Learned estimates of DFT results for materials that may not exist:

[ML-r2SCAN+rVV10] Pr2Se2S (I4/mmm): modulus of rigidity = 32 GPa
[ML-HSE06] CaSc2SiO6 (#146), Sc_Si defect (remark: further charges may be stable): charge-state transition level (0/-) referenced to the VBM = 0.6 eV
[ML-r²SCAN] a-Al2O3–SiO2–BaO–SrO (49.3 mol% Al2O3, 37.3 mol% SiO2, 9 mol% BaO, 4.5 mol% SrO) (remark: a learned potential made the glass): static k value = 8
[ML-r2SCAN, quasi-harmonic to first order] MnTe2Mo2Ir2W2 (#156): r2SCAN-calculated average linear thermal expansivity at room temperature = 8 ppm/K
[ML-r2SCAN+rVV10] Nb2O5 (#59): average lattice thermal conductivity κ_L at room temperature without isotope scattering (Boltzmann transport equation, r2SCAN) = 9 W/(m K)
[ML-RPBE] TiVOs6B16 (#187), (0001) face: RPBE adsorption energy of CO = -1.9 eV
[ML-r²SCAN] Tc3Pb on amorphous SiO2 (remark: a learned potential made the glass): work per unit area to separate the interface without relaxation = 0.1 J/m^2
[ML-r2SCAN+rVV10] CsLiS4 (P212121): hole effective mass = 6 mₑ